Output of a DFT surrogate for known or invented materials (not calculations)

ML-r²SCAN+rVV10 run on amorphous B48Hf42Fe10 oxynitride with 33% N (remark: a learned potential made the glass) finished: formation energy relative to the pure elements = -2.4 eV per atom
ML-r²SCAN+rVV10 run on amorphous Hf₂₃.₈W₅.₇Sc₂.₂O₆₈.₂ (remark: a learned potential made the glass) finished: formation energy relative to the pure elements = -3.4 eV per atom
ML-r²SCAN+rVV10 run on amorphous Ti₃₄.₄Zr₃.₈O₃₂.₁N₂₉.₆ (remark: a learned potential made the glass) finished: formation energy relative to the pure elements = -2.4 eV per atom
ML-r²SCAN+rVV10 run on amorphous Si89Lu11 oxide (remark: a learned potential made the glass) finished: formation energy relative to the pure elements = -3.0 eV per atom
ML-r²SCAN+rVV10 run on amorphous In₂₀.₆Nb₁₀.₅Na₇.₈O₆₁.₁ (remark: a learned potential made the glass) finished: formation energy relative to the pure elements = -2.2 eV per atom
ML-r²SCAN+rVV10 run on amorphous Ge21P3Se76 (remark: a learned potential made the glass) finished: formation energy relative to the pure elements = -0.1 eV per atom
ML-r²SCAN+rVV10 run on amorphous Y₁₉.₈W₁₂.₆O₆₇.₆ (remark: a learned potential made the glass) finished: formation energy relative to the pure elements = -3.2 eV per atom
ML-r2SCAN run on amorphous Co59B21P20 (remark: a learned potential made the glass) finished: formation energy relative to the pure elements = -0.1 eV per atom
ML-r2SCAN run on amorphous titanium-tantalum-nickel (54 at.% Ti, 42 at.% Ta and 4 at.% Ni) (remark: a learned potential made the glass) finished: formation energy relative to the pure elements = 0.1 eV per atom
ML-r²SCAN+rVV10 run on amorphous Si₂₅.₈Ga₇In₂.₁O₆₅.₂ (remark: a learned potential made the glass) finished: formation energy relative to the pure elements = -2.7 eV per atom
ML-r²SCAN+rVV10 run on amorphous Zn₂₇.₄Y₁₀.₆Ti₆.₂O₅₅.₈ (remark: a learned potential made the glass) finished: formation energy relative to the pure elements = -2.5 eV per atom
ML-r²SCAN+rVV10 run on amorphous In₁₇.₅Sn₁₄W₃.₅O₆₄.₉ (remark: a learned potential made the glass) finished: formation energy relative to the pure elements = -1.8 eV per atom
ML-r2SCAN run on amorphous Zr44Hf45Co11 (remark: a learned potential made the glass) finished: formation energy relative to the pure elements = 0.0 eV per atom
ML-r2SCAN run on amorphous nickel-molybdenum-iron (87 at.% Ni, 7 at.% Mo and 6 at.% Fe) (remark: a learned potential made the glass) finished: formation energy relative to the pure elements = 0.1 eV per atom
ML-r²SCAN+rVV10 run on amorphous Sn₁₈Hf₈.₆Zn₆.₅Ga₂.₉O₆₄ (remark: a learned potential made the glass) finished: formation energy relative to the pure elements = -2.2 eV per atom
ML-r²SCAN+rVV10 run on amorphous In₂₁.₈Na₉.₉Ti₄.₉P₄.₅O₅₈.₈ (remark: a learned potential made the glass) finished: formation energy relative to the pure elements = -2.2 eV per atom
ML-r²SCAN+rVV10 run on amorphous germanium-antimony-tellurium (14 at.% Ge, 8 at.% Sb and 78 at.% Te) (remark: a learned potential made the glass) finished: formation energy relative to the pure elements = 0.1 eV per atom
ML-r²SCAN+rVV10 run on amorphous Ge-doped Al₂O₃ (14 cation % Ge) (remark: a learned potential made the glass) finished: formation energy relative to the pure elements = -3.0 eV per atom
ML-r²SCAN+rVV10 run on amorphous Si:H (19 at.% H, density 2.518 g/cm³) (remark: a learned potential made the glass) finished: formation energy relative to the pure elements = 0.3 eV per atom
ML-r²SCAN+rVV10 run on amorphous selenium-sulfur (72 at.% Se and 28 at.% S) (remark: a learned potential made the glass) finished: formation energy relative to the pure elements = 0.1 eV per atom
ML-r²SCAN+rVV10 run on amorphous W₁₄.₈Sn₁₀.₅Si₃.₁O₇₁.₆ (remark: a learned potential made the glass) finished: formation energy relative to the pure elements = -2.1 eV per atom
ML-r²SCAN+rVV10 run on amorphous In47Al28Si25 oxide (remark: a learned potential made the glass) finished: formation energy relative to the pure elements = -2.5 eV per atom
ML-r²SCAN+rVV10 run on amorphous Sr54Mo46 oxide (remark: a learned potential made the glass) finished: formation energy relative to the pure elements = -2.8 eV per atom
ML-r²SCAN+rVV10 run on amorphous nickel-silicon-boron (11 at.% Ni, 85 at.% Si and 4 at.% B, density 2.510 g/cm³) (remark: a learned potential made the glass) finished: formation energy relative to the pure elements = 0.2 eV per atom